Throughout this document, values are a machine-learned model's estimates of what the named functional would produce, not calculations or measurements. Some random noise has been added.

Surrogate r2SCAN+rVV10 interfacial work of separation (both surfaces relaxed, impurity retained by the one that binds it more strongly) for the W(110)-on-δ-MoN-type MoN(10-11) interface carrying a sheet density of 4.7e14 Cl atoms per cm² (remark: this method has passed no lab check, and failed one on pairs that react): 0.96 J/m2.
For an extra C atom between lattice sites and Al occupying one Ge site side by side in rutile GeO2 (remark: all defects neutral), surrogate HSE06 gives the defect-defect binding energy as 1.5 eV.
Modelling the Ga3NV complex in Si (Fd-3m) (remark: all defects neutral) with surrogate HSE06, one finds that the total binding energy is 6.0 eV.
We consider an interface between CoSi2 and Ge(110) containing an extra Co atom between lattice sites (remark: an idealized interface), for which the surrogate r2SCAN segregation energy per atom (most stable interface position minus a position inside the semiconductor) is -2.8 eV.
What does surrogate r2SCAN give for the minimum segregation energy (interface minus semiconductor interior, at the most favourable site) of Al at an interstitial site at the interface of Pb on SiGe(110) (remark: an idealized interface)? -2.8 eV.
